Estimates for ideal, clean interfaces

Q: What does estimated r²SCAN+rVV10 give for K(110) on ZrO2(110) (polar orthorhombic hafnia structure) (remark: this method failed a lab check: a work of adhesion's change between two substrates)?
A: The work of separation is 0.61 J/m2.

Task: estimate the estimated r²SCAN+rVV10 result for a Ru7B3(0001) [P63mc]/V2O5(001) [P21/m] stack (remark: this method failed a lab check: work of separation).
Answer: work of separation 1.97 J/m2

Task: estimate the estimated r²SCAN+rVV10 result for a ZrB2(10-11) [P6/mmm]/PdSb2(111) [Pa-3] stack.
Answer: work of separation 2.59 J/m2

Q: What does estimated r²SCAN+rVV10 give for a Co2FeGa(100) [Fm-3m]/NbC(100) [Fm-3m] stack?
A: The work of separation is 3.05 J/m2.

Q: What does estimated r²SCAN+rVV10 give for AgMg(110) on LaAlO3(10−14) (rhombohedral perovskite structure) (remark: this method failed a lab check: a work of adhesion's change between two substrates)?
A: The work of separation is 1.34 J/m2.

Q: What does estimated r²SCAN+rVV10 give for Mo(110) in contact with V-terminated 211 MAX-structured V2AlC(0001) (remark: this method has passed no lab check, and failed one on pairs that react)?
A: The work of separation is 5.88 J/m2.

Q: What does estimated r²SCAN+rVV10 give for a NbPd3(001) [I4/mmm]/RbMnF3(100) [Pm-3m] stack (remark: this method failed a lab check: work of separation)?
A: The work of separation is 1.61 J/m2.

Q: What does estimated r²SCAN+rVV10 give for an In(101) [I4/mmm]/Ca2SiO4(010) [Pnma] stack (remark: this method failed a lab check: work of separation)?
A: The work of separation is 0.77 J/m2.